Rough figures, taken from calculations and perturbed at random

monoclinic ZrO2, Ta at a site normally held by Zr adjacent to the Si_Zr substitutional defect
functional: approximate HSE06
remark: some electrons of Si_Zr–Ta_Zr(-2) may be the host's own
position of the -1/-2 level above the VBM: 4.85 eV

4H-SiC [P63mc], complex of C substituting for Si and substitutional F on the C site at nearest-neighbour separation
functional: approximate HSE06
thermodynamic 0/-1 level above the valence band: 2.87 eV

zircon, ZrSiO4, P_Si-Y_Zr pair
functional: approximate HSE06
energy of the 0/-2 transition above the valence band top: 6.55 eV

α-Al2O3 [R-3c], Cl_O-Zr_Al pair
functional: approximate HSE06
binding energy (positive if they attract) (between neutral defects): 1.99 eV

GaP, interstitial vanadium diffusion, charge state +2, unpaired electrons: 3
functional: approximate r2SCAN meta-GGA
migration barrier for 3D diffusion: 1.93 eV

Ge-I, interstitial F next to interstitial O
functional: approximate HSE06
thermodynamic charge transition level (+1/-1) from the valence band: 0.08 eV

diamond cubic Si, Pt substituting for Si next to S on the Si site
functional: approximate HSE06
thermodynamic +2/+1 level above the valence band: 0.42 eV

rhombohedral LaAlO3, Ga interstitial with charge +1
functional: approximate r2SCAN
long-range migration barrier (in all three dimensions): 1.01 eV

β-Ga2O3 [C2/m], S on O's site next to Si on Ga's site
functional: approximate HSE06
remark: S_O–Si_Ga(+5) has rearranged away from the named sites; S_O–Si_Ga(+5) may not be converged; the host may rearrange around S_O–Si_Ga(+5)
E(+5/+3) − E_VBM: 1.12 eV

β-Si3N4, complex of a carbon atom occupying a silicon site and an O_i interstitial
functional: approximate HSE06
remark: C_Si–O_i(0) can rearrange into a lower defect; C_Si–O_i can rearrange into a lower defect
(0/-2) level measured from the valence band maximum: 2.08 eV

rutile SnO2, nearest-neighbour configuration of the In-on-Sn substitution and one N atom in place of a host O atom
functional: approximate HSE06
remark: N_O(+4) may not be converged; the host may rearrange around N_O(+4)
stabilization energy of the pair in In_Sn(-1) + N_O(+4) → In_Sn–N_O(+3): 2.77 eV

h-BN [P63/mmc], one C atom in place of a host N atom with Mg at a site normally held by B as its nearest neighbour
functional: approximate HSE06
fixed-charge binding energy for C_N(0) + Mg_B(+1) → C_N–Mg_B(+1): 0.95 eV

orthorhombic Si2N2O, P on the Si sublattice in the first coordination shell of a single C atom replacing N
functional: approximate HSE06
binding energy, neutral complex from neutral partners: 4.59 eV

wurtzite ZnO, Cu on Zn's site next to N on O's site
functional: approximate HSE06
+3/+2 transition level relative to the CBM (downward): 2.4 eV

crystalline InGaZnO4, with Ga and Zn ordered in rows, Mg on Zn's site next to N on O's site
functional: approximate HSE06
distance of the 0/-1 level below the conduction band: 0.45 eV

alpha-quartz GeO2, Ge monovacancy as a nearest neighbour of Si substituting for Ge
functional: approximate HSE06
remark: Si_Ge–v_Ge(0) has rearranged away from the named sites; the host may rearrange around Si_Ge–v_Ge(0); the host may rearrange around Si_Ge–v_Ge(-2); Si_Ge–v_Ge can rearrange into a lower defect
energy of the 0/-2 transition below the conduction band bottom: 1.71 eV

bixbyite Sc2O3, silicon in place of one scandium atom beside nitrogen substituting for oxygen
functional: approximate HSE06
0/-2 thermodynamic level (from VBM): 5.69 eV

SiGe, ordered as zinc blende (the real alloy is random), complex of boron substituting for germanium and a F_i interstitial
functional: approximate HSE06
remark: B_Ge–F_i can rearrange into a lower defect; F_i can rearrange into a lower defect
binding energy when E_F lies at the conduction band's bottom: -0.59 eV

zinc-blende GaAs, Se-on-As substitution paired with the Si_Ga substitutional defect at nearest-neighbour distance
functional: approximate HSE06
pair binding energy (Se_As(+1) + Si_Ga(+1) → Se_As–Si_Ga(+2)): -0.18 eV

SiO2, +1 state of interstitial Au, α-quartz
functional: approximate HSE06
activation energy for migration (along [0 0 1]): 0.23 eV

anatase TiO2 [I41/amd], nearest-neighbour configuration of one Y atom in place of a host Ti atom and a vacancy left by a missing O atom
functional: approximate HSE06
binding energy associated with Y_Ti(0) + v_O(+2) → Y_Ti–v_O(+2): 0.23 eV

wurtzite AlN [P63mc], substitutional Li on the Al sublattice
functional: approximate HSE06
location of ε(0/-1) above the valence band edge: 1.3 eV

zinc-blende ZnS, Sn in interstitial configuration [+2]
functional: approximate HSE06
remark: In r2SCAN a form with the displaced host atom further from the guest, or the host further rearranged, lies up to 0.2 eV below the lowest compact form
activation energy for migration (in all three dimensions): 0.71 eV

HfSiO4 [I41/amd], single N atom replacing O immediately neighbouring the P_Si substitutional defect
functional: approximate HSE06
binding energy (positive if they attract) (N_O(0) + P_Si(+1) → N_O–P_Si(+1)): -0.08 eV

monoclinic HfO2, Sc on Hf's site next to Ti on Hf's site
functional: approximate HSE06
thermodynamic -1/-2 level above the valence band: 4.07 eV

zinc-blende InP [F-43m], S on P's site next to a vacancy of In
functional: approximate HSE06
remark: S_P–v_In can rearrange into a lower defect; v_In can rearrange into a lower defect
binding energy for S_P(+1) + v_In(-2) → S_P–v_In(-1): 1.09 eV

hexagonal La2O3, nearest-neighbour configuration of the N-on-O substitution and substitutional Ge on the La site
functional: approximate HSE06
remark: Ge_La–N_O(+8) may not be converged; Ge_La–N_O(+6) may not be converged
+8/+6 ionization level above the VBM: 0.04 eV

zinc-blende GaSb [F-43m], complex of a single Te atom replacing Sb and one H atom in an interstitial position at nearest-neighbour separation
functional: approximate HSE06
remark: the host may rearrange around Te_Sb–H_i(0); at or just beyond a band edge in HSE06
transition level above valence band (+2/0): -0.07 eV

alpha-GaN, Ca atom occupying a Ga site beside an As atom occupying a N site
functional: approximate HSE06
remark: As_N–Ca_Ga(+4) can rearrange into a lower defect; As_N–Ca_Ga(+4) may not be converged; As_N–Ca_Ga can rearrange into a lower defect; the host may rearrange around As_N–Ca_Ga(+4)
E(+4/+3) − E_VBM: -0.13 eV

zinc-blende AlAs, extra H atom between lattice sites in the first coordination shell of substitutional Be on the Al site
functional: approximate HSE06
remark: Be_Al–H_i(-2) is lower with its parts further apart
binding energy of the -2 complex: -0.53 eV

Hf0.5Zr0.5O2 in hafnia's polar orthorhombic form, with Hf and Zr in alternate (001) planes, substitutional C on the O site next to Ga substituting for Hf
functional: approximate HSE06
remark: the host may rearrange around C_O–Ga_Hf(+5); C_O–Ga_Hf(+5) may not be converged; the host may rearrange around C_O(+6); C_O(+6) may not be converged; the host may rearrange around Ga_Hf(+1)
binding energy evaluated at the host's own trapped hole's level: 1.64 eV